Estimated by a model fitted to DFT

beta-gallium oxide (C2/m, No. 12), Be interstitial defect adjacent to Ga-site Hf (Beᵢ–Hf_{Ga}) by ML-predicted HSE06 hybrid DFT (remark: shallow levels aren't counted) => trap level Et − Ev (+3/+1) 3.61 eV
wurtzite aluminum nitride (P6₃mc, No. 186), Mn interstitial defect adjacent to a H interstitial defect (Mnᵢ–Hᵢ) by ML-estimated HSE06 hybrid DFT (remark: shallow levels aren't counted) => trap level Et − Ev (+1/0) 3.06 eV
diamond (carbon), Cu interstitial defect adjacent to substitutional N (Cuᵢ–N_{C}) by ML-HSE06 hybrid DFT (remark: shallow levels aren't counted) => trap level Et − Ev (+2/+1) 0.94 eV
α-quartz silica, Li interstitial defect adjacent to Si-site As (Liᵢ–As_{Si}) by ML-predicted HSE06 hybrid DFT => binding energy of the complex for As_{Si}• + Liᵢ• → (As_{Si}-Liᵢ)•• (> 0 is attractive) -1.31 eV
α-quartz germanium dioxide, Co interstitial defect adjacent to Ge-site Sb (Coᵢ–Sb_{Ge}) by ML-HSE06 hybrid DFT => binding energy of the complex for neutral defects (> 0 is attractive) 1.65 eV
2H-molybdenum disulfide, vanadium interstitial defect adjacent to S-site Se by ML-predicted HSE06 hybrid DFT (remark: shallow levels aren't counted) => trap depth Ec − Et (+1/0) 0.21 eV
θ-alumina (C2/m, No. 12), Al-site Mo adjacent to O-site F (Mo_{Al}–F_{O}) by ML-estimated HSE06 hybrid DFT => binding energy of the complex for F_{O}• + Mo_{Al}′ → (F_{O}-Mo_{Al})× (> 0 is attractive) 1.31 eV
zinc-blende gallium phosphide, Nᵢ diffusion, neutral by ML-predicted HSE06 hybrid DFT => migration barrier 1.4 eV
HfO2 (Pca21), C on Hf's site next to P on O's site by surrogate HSE06 hybrid DFT => binding energy of the complex for neutral defects (> 0 is attractive) 2.65 eV
monoclinic ZrO2 (P21/c), Ba on Zr's site next to Li on Zr's site by ML-HSE06 hybrid DFT => binding energy of the complex for neutral defects (> 0 is attractive) 2.1 eV
ordered Hf₀.₅Zr₀.₅O₂ (Pc, No. 7), Zr-site Zn adjacent to Zr-site Ti (Zn_{Zr}–Ti_{Zr}), ordered alloy phase by ML-predicted HSE06 hybrid DFT => binding energy of the complex for neutral defects (> 0 is attractive) 0.38 eV
ZrSiO4 (I41/amd), Y on Zr's site next to interstitial F by estimated HSE06 hybrid DFT (remark: shallow levels aren't counted) => trap level Et − Ev (+1/0) 0.09 eV